Surrogate-model predictions

Formula & Functional & Remark & Work of separation [J m⁻²] \\
\hline
tetragonal NbPd3(001) on tetragonal Cu2ZnGeS4(001) & estimated r2SCAN+rVV10 & this method failed a lab check: work of separation & 2.25 \\
Co$_2$FeAl(110) on InSb(110) & estimated r2SCAN+rVV10 & this method failed a lab check: work of separation & 1.82 \\
CaNb$_2$O$_4$(100) on LiAlSi(100) & estimated r2SCAN+rVV10 & - & 1.47 \\
VB$_2$(10$\bar{1}$2) on SrNbO$_3$(101) & estimated r2SCAN+rVV10 & - & 3.73 \\
TiAl$_3$(001) on Sr$_2$Nb$_2$O$_7$(010) & estimated r2SCAN+rVV10 & this method failed a lab check: work of separation & 1.6 \\
monoclinic MoO$_2$(010) on LaS(100) & estimated r2SCAN+rVV10 & - & 1.9 \\
Nb$_3$Ge(110) on PbS(111) & estimated r2SCAN+rVV10 & this method failed a lab check: work of separation & 2.71 \\
P21/c Pd7Se2(10-1) on Pmmn Cu3Sn(001) & estimated r2SCAN+rVV10 & - & 2.54 \\
MoP$_2$(010) on Ti$_3$SiC$_2$(0001) & estimated r2SCAN+rVV10 & - & 3.75 \\
LuMg(100) on Mo$_3$Ga(100) & estimated r2SCAN+rVV10 & - & 3.48 \\
ZnSe$_2$(100) on BaHCl(001) & estimated r2SCAN+rVV10 & - & 0.43 \\
I41/amd NbBO4(100) on I-42d CuGaSe2(101) & estimated r2SCAN+rVV10 & - & 0.41 \\
Cu$_3$Au(100) on Gd$_2$Ti$_2$O$_7$(100) & estimated r2SCAN+rVV10 & this method failed a lab check: work of separation & 1.07 \\
I4/mmm Sm2O2Te(103) on R-3m Sr2NI(10-14) & estimated r2SCAN+rVV10 & - & 0.92 \\
ZrTe(10$\bar{1}$1) on Ir$_2$Si(010) & estimated r2SCAN+rVV10 & - & 3.29 \\
Nb$_6$C$_5$(021) on MgPd(110) & estimated r2SCAN+rVV10 & - & 2.51 \\